Estimated by a model fitted to DFT

| Formula | Functional | Remark | Work of separation [J/m²] |
|---|---|---|---|
| indium(001)/titanium(0001) | estimated r²SCAN+rVV10 | - | 2.7 |
| tantalum nitride (10-10) [P-6m2]/LiTl(100) | estimated r²SCAN+rVV10 | - | 1.7 |
| PrMg(111)/cubic lead titanate (100) | estimated r²SCAN+rVV10 | this method failed a lab check: work of separation | 2.5 |
| P63mc CdS(10-10) on P-31m InSiTe3(0001) | estimated r²SCAN+rVV10 | - | 0.4 |
| Pd3B(001)/beryllium telluride (110) | estimated r²SCAN+rVV10 | this method failed a lab check: work of separation | 1.4 |
| tin(100)/Ba3As2O8(0001) | estimated r²SCAN+rVV10 | this method failed a lab check: work of separation | 0.3 |
| Fm-3m Cu(110) on Pm-3n Nb3Te(111) | estimated r²SCAN+rVV10 | - | 3.8 |
| yttrium antimonide (100)/cesium sulfide (001) | estimated r²SCAN+rVV10 | this method failed a lab check: work of separation | 0.5 |
| magnesium antimonide (0001)/beryllium oxide (0001)A | estimated r²SCAN+rVV10 | - | 1.5 |
| Pm-3m VTc(111) on P63/mmc Cr2AlC(0001) | estimated r²SCAN+rVV10 | - | 5 |
| tungsten ditelluride (001)/tin monosulfide (100) | estimated r²SCAN+rVV10 | this method failed a lab check: work of separation | 0.3 |
| Imm2 Cu2GeTe3(010) on I4/mmm Na2HgO2(110) | estimated r²SCAN+rVV10 | this method failed a lab check: work of separation | 0.4 |
| niobium gallium carbide (10-10)/silver gallium telluride (101) | estimated r²SCAN+rVV10 | this method failed a lab check: work of separation | 1.1 |
| calcium orthostannate (010)/barium oxide (100) | estimated r²SCAN+rVV10 | - | 1.2 |
| YNiSb(110)/polar orthorhombic zirconia(110) | estimated r²SCAN+rVV10 | - | 1.8 |
| Sc3InN(110)/platinum digermanide (101) | estimated r²SCAN+rVV10 | - | 2.7 |
| Hf5Si3(10-10)/La2TiO5(100) | estimated r²SCAN+rVV10 | this method failed a lab check: work of separation | 2.1 |
| P4/nmm CuMnAs(001) on I4mm Pb2ZrTiO6(110) [perovskite (100)] | estimated r²SCAN+rVV10 | this method failed a lab check: work of separation | 1.5 |
| diyttrium carbide (0001)/iridium oxide (100) | estimated r²SCAN+rVV10 | - | 4.7 |
| nickel(111)/hexagonal carbon(0001) | estimated r²SCAN+rVV10 | - | 0.6 |
| yttrium dodecaboride (111)/copper germanide (100) | estimated r²SCAN+rVV10 | - | 3.2 |
| dirhodium phosphide (110)/boron arsenide (110) | estimated r²SCAN+rVV10 | this method failed a lab check: work of separation | 2.1 |
| zirconium carbide (100)/pentamolybdenum trisilicide (100) | estimated r²SCAN+rVV10 | - | 3.4 |
| hexagonal gallium nitride (11-20)/NiSi3P4(101) | estimated r²SCAN+rVV10 | - | 1.6 |
| barium molybdate (001)/lithium bromide (100) | estimated r²SCAN+rVV10 | - | 0.6 |
| FeNi(101)/tantalum dioxide (110) | estimated r²SCAN+rVV10 | - | 2 |
| sodium chloride (110)/indium antimonide (110) | estimated r²SCAN+rVV10 | - | 0.2 |
| dihafnium sulfide (0001)/indium(I) iodide (001) | estimated r²SCAN+rVV10 | this method failed a lab check: work of separation | 1.6 |
| zirconium monotelluride (10-11)/silver(III) oxide (010) | estimated r²SCAN+rVV10 | this method failed a lab check: work of separation | 9 |
| V3Sb(110)/YbPd(110) | estimated r²SCAN+rVV10 | - | 3.1 |
| Fd-3m Ca2Ta2O7(100) on Pnma Sr3SiO(010) | estimated r²SCAN+rVV10 | - | 2.7 |
| sodium iodide (100)/iron(II) fluoride (001) | estimated r²SCAN+rVV10 | - | 0.9 |